{"formula": "amorphous B2Ba2O5 gate dielectric on 1L-MoS2", "xc": "ML-r2SCAN with hybrid band edges", "remark": "a learned potential made the glass; this method failed a lab check", "electron barrier [eV]": 3.66}
{"formula": "amorphous Si0.8Ba0.2O1.8 gate dielectric on Si", "xc": "ML-r2SCAN with hybrid band edges", "remark": "a learned potential made the glass; this method failed a lab check", "electron barrier [eV]": 2.32}
{"formula": "amorphous Al0.7P0.3O1.5 gate dielectric on 4H-SiC", "xc": "ML-r2SCAN with hybrid band edges", "remark": "a learned potential made the glass; this method failed a lab check", "electron barrier [eV]": 2.04}
{"formula": "amorphous TbN on InP", "xc": "ML-r2SCAN with hybrid band edges", "remark": "a learned potential made the glass; this method failed a lab check; 4f levels left out", "electron barrier [eV]": 0.84}
{"formula": "amorphous Hf0.8Ca0.2O1.8 gate dielectric on 4H-SiC", "xc": "ML-r2SCAN with hybrid band edges", "remark": "a learned potential made the glass; this method failed a lab check", "electron barrier [eV]": 0.78}
{"formula": "amorphous BTbO3 on GaP", "xc": "ML-r2SCAN with hybrid band edges", "remark": "a learned potential made the glass; this method failed a lab check; 4f levels left out", "electron barrier [eV]": 2.19}
{"formula": "amorphous Ti0.7Mg0.3O1.7 gate dielectric on 1L-WS2", "xc": "ML-r2SCAN with hybrid band edges", "remark": "a learned potential made the glass; this method failed a lab check", "electron barrier [eV]": 0.72}
{"formula": "amorphous B0.8Sc0.2O1.5 on monolayer WSe2", "xc": "ML-r2SCAN with hybrid band edges", "remark": "a learned potential made the glass; this method failed a lab check", "electron barrier [eV]": 2.35}
{"formula": "amorphous Si0.7Y0.3O1.35N0.34 gate dielectric on 4H-SiC", "xc": "ML-r2SCAN with hybrid band edges", "remark": "a learned potential made the glass; this method failed a lab check", "electron barrier [eV]": 1.86}
{"formula": "amorphous Y0.8Mg0.2O1.4 on monolayer MoS2", "xc": "ML-r2SCAN with hybrid band edges", "remark": "a learned potential made the glass; this method failed a lab check", "electron barrier [eV]": 3.44}
{"formula": "amorphous Ho0.9Si0.1O1.55 gate dielectric on 4H-SiC", "xc": "ML-r2SCAN with hybrid band edges", "remark": "a learned potential made the glass; this method failed a lab check; 4f levels left out", "electron barrier [eV]": 0.27}
{"formula": "amorphous Ta0.9Er0.1O2.4 on 4H-SiC", "xc": "ML-r2SCAN with hybrid band edges", "remark": "a learned potential made the glass; this method failed a lab check; 4f levels left out", "electron barrier [eV]": 0.34}
{"formula": "amorphous SiZrO4 on monolayer MoS2", "xc": "ML-r2SCAN with hybrid band edges", "remark": "a learned potential made the glass; this method failed a lab check", "electron barrier [eV]": 2.22}
{"formula": "amorphous Al0.9Be0.1Se1.45 gate dielectric on GaN", "xc": "ML-r2SCAN with hybrid band edges", "remark": "a learned potential made the glass; this method failed a lab check", "electron barrier [eV]": 1.68}
{"formula": "amorphous Si0.7Y0.3O1.85 gate dielectric on GaAs", "xc": "ML-r2SCAN with hybrid band edges", "remark": "a learned potential made the glass; this method failed a lab check", "electron barrier [eV]": 3.12}
{"formula": "amorphous Dy0.6Ge0.4O1.7 gate dielectric on GaN", "xc": "ML-r2SCAN with hybrid band edges", "remark": "a learned potential made the glass; this method failed a lab check; 4f levels left out", "electron barrier [eV]": 1.41}
{"formula": "amorphous Zr0.7Sc0.3O1.13N0.48 gate dielectric on 4H-SiC", "xc": "ML-r2SCAN with hybrid band edges", "remark": "a learned potential made the glass; this method failed a lab check", "electron barrier [eV]": -0.26}
{"formula": "amorphous Si0.8V0.2O2.1 on GaN", "xc": "ML-r2SCAN with hybrid band edges", "remark": "a learned potential made the glass; this method failed a lab check", "electron barrier [eV]": 2.27}
{"formula": "amorphous Ti0.9P0.1O2.05 gate dielectric on 4H-SiC", "xc": "ML-r2SCAN with hybrid band edges", "remark": "a learned potential made the glass; this method failed a lab check", "electron barrier [eV]": -0.16}
{"formula": "amorphous La0.6Al0.4O1.5 gate dielectric on 1L-MoS2", "xc": "ML-r2SCAN with hybrid band edges", "remark": "a learned potential made the glass; this method failed a lab check", "electron barrier [eV]": 3.54}
{"formula": "amorphous MgHfO3 gate dielectric on GaN", "xc": "ML-r2SCAN with hybrid band edges", "remark": "a learned potential made the glass; this method failed a lab check", "electron barrier [eV]": 1.73}
{"formula": "amorphous Ta0.6Zn0.4O1.63N0.18 gate dielectric on AlGaAs2", "xc": "ML-r2SCAN with hybrid band edges", "remark": "a learned potential made the glass; this method failed a lab check", "electron barrier [eV]": 0.53}
{"formula": "amorphous Pr0.9Zr0.1O0.94N0.4 gate dielectric on GaN", "xc": "ML-r2SCAN with hybrid band edges", "remark": "a learned potential made the glass; this method failed a lab check; 4f levels left out", "electron barrier [eV]": 0.63}
{"formula": "amorphous Si0.8Ti0.2O2 on InGaAs2", "xc": "ML-r2SCAN with hybrid band edges", "remark": "a learned potential made the glass; this method failed a lab check", "electron barrier [eV]": 3.16}